Calculated results with some random noise added

Calculations on Ca on Zr's site next to a vacancy of O in monoclinic ZrO2 (P21/c) with approximate DFT-HSE06 yield a binding energy (positive if they attract) (Ca_Zr(-2) + v_O(0) → Ca_Zr–v_O(-2)) of 0.21 eV. Calculations on C-site S complexed with the C self-interstitial (S_C–C_i) in 4H-silicon carbide (P6_3mc) with approximate DFT-HSE06 (remark: S_C–C_i(+2) is lower with its parts further apart) yield a binding energy (positive if they attract) (S_C(+2) + C_i(0) → S_C–C_i(+2)) of -0.33 eV. With approximate DFT-HSE06, we obtain for Hf-site Sc complexed with an interstitial Cu atom (Sc_Hf–Cu_i) in m-hafnium dioxide a binding energy (positive if they attract) (Fermi level at the conduction band's bottom) of 0.2 eV. Calculations on Si-site B complexed with Si-site Mg (BSi–MgSi) in quartz (silicon dioxide) (P3_221) with approximate DFT-HSE06 (remark: B_Si–Mg_Si(-3) may not be converged) yield a binding energy (positive if they attract) (B_Si(-1) + Mg_Si(-2) → B_Si–Mg_Si(-3)) of -1.83 eV. With approximate DFT-HSE06, we obtain for Ga-site Ca complexed with N-site P (CaGa–PN) in gallium(III) nitride (remark: Ca_Ga–P_N can rearrange into a lower defect) a binding energy (positive if they attract) (Ca_Ga(0) + P_N(+1) → Ca_Ga–P_N(+1)) of 1.23 eV. With approximate DFT-HSE06, we obtain for Al-site Ga complexed with an Al-site vacancy (GaAl–VAl) in theta-aluminium oxide (remark: the host may rearrange around v_Al(+1)) a binding energy (positive if they attract) (Ga_Al(0) + v_Al(+1) → Ga_Al–v_Al(+1)) of -0.72 eV. With approximate DFT-HSE06, we obtain for La on Zr's site next to W on Hf's site in HfZrO4 (Pc) (an ordered alloy) a binding energy (positive if they attract) (La_Zr(-1) + W_Hf(+1) → La_Zr–W_Hf(0)) of 0.48 eV.